Estimates for ideal, clean interfaces

When ThNi2(10-11) on a ZrNi3(10-10) substrate is calculated with ML-r2SCAN+rVV10, the work of separation per unit area is 3.7 J/m2.

We ran ML-r2SCAN+rVV10 on silver(100) on a gadolinium antimonide (100) substrate and found that its work of separation per unit area is 1.5 J/m2.

When hexagonal lanthanum(0001) on a copper dialuminide (101) substrate is calculated with ML-r2SCAN+rVV10, the work of separation per unit area is 2.5 J/m2.

When I4/mcm Hf2Ge(112) on C2/c Ta2O5(100) is calculated with ML-r2SCAN+rVV10 (remark: this method failed a lab check: work of separation), the work of separation per unit area is 2.2 J/m2.

We ran ML-r2SCAN+rVV10 on neodymium(0001) on a LiPb(11-20) substrate and found that its work of separation per unit area is 1.5 J/m2.

When Fm-3m CaS(100) on Pm-3m SrZrO3(110) is calculated with ML-r2SCAN+rVV10, the work of separation per unit area is 0.8 J/m2.

When tantalum diboride (10-12) on a tin disulfide (0001) substrate is calculated with ML-r2SCAN+rVV10 (remark: this method failed a lab check: work of separation), the work of separation per unit area is 2.1 J/m2.

When R-3m CdCN2(01-12) on P42/mnm TiO2(101) is calculated with ML-r2SCAN+rVV10, the work of separation per unit area is 0.7 J/m2.

When Ti2GaC(10-10) on a LuIr2(110) substrate is calculated with ML-r2SCAN+rVV10, the work of separation per unit area is 3.4 J/m2.

We ran ML-r2SCAN+rVV10 on rhodium(100) on a neodymium disulfide (100) substrate (remark: this method failed a lab check: work of separation) and found that its work of separation per unit area is 2.4 J/m2.

When tungsten trioxide (001) on a copper cadmium tin sulfide (001) substrate is calculated with ML-r2SCAN+rVV10, the work of separation per unit area is 0.4 J/m2.

We ran ML-r2SCAN+rVV10 on Ta2Ni(110) on a Ba2ZrO4(001) substrate (remark: this method failed a lab check: work of separation) and found that its work of separation per unit area is 2 J/m2.

When tin dioxide (101) on an In6WO12(0001) substrate is calculated with ML-r2SCAN+rVV10, the work of separation per unit area is 1.4 J/m2.

We ran ML-r2SCAN+rVV10 on zinc telluride (110) on a LiAlGe(110) substrate and found that its work of separation per unit area is 1.3 J/m2.

We ran ML-r2SCAN+rVV10 on orthorhombic barium titanate (100) on a cadmium silicon arsenide (101) substrate and found that its work of separation per unit area is 0.5 J/m2.

When P-6m2 MoP(0001) on Pm-3m LaB6(111) is calculated with ML-r2SCAN+rVV10, the work of separation per unit area is 3.6 J/m2.

When I4/mmm In(101) on P4/nmm SmSF(001) is calculated with ML-r2SCAN+rVV10 (remark: this method failed a lab check: work of separation), the work of separation per unit area is 0.6 J/m2.

When indium bismuthide (102) on an aluminum(100) substrate is calculated with ML-r2SCAN+rVV10, the work of separation per unit area is 0.8 J/m2.

When Pm-3m NiAl(110) on Pm-3m SrTl(110) is calculated with ML-r2SCAN+rVV10, the work of separation per unit area is 1.9 J/m2.

When tungsten mononitride (10-10) on an iron platinum (100) substrate is calculated with ML-r2SCAN+rVV10, the work of separation per unit area is 2.9 J/m2.

When tin dioxide (100) on a thorium(IV) nitride (0001) substrate is calculated with ML-r2SCAN+rVV10, the work of separation per unit area is 2.1 J/m2.

We ran ML-r2SCAN+rVV10 on titanium aluminide (001) on a δ-NbN(100) substrate and found that its work of separation per unit area is 3.8 J/m2.

We ran ML-r2SCAN+rVV10 on V8N(100) on a cobalt disilicide (110) substrate and found that its work of separation per unit area is 4.9 J/m2.

When trivanadium silicide (100) on a silica(100) (I-42d) substrate is calculated with ML-r2SCAN+rVV10 (remark: this method failed a lab check: work of separation), the work of separation per unit area is 2.4 J/m2.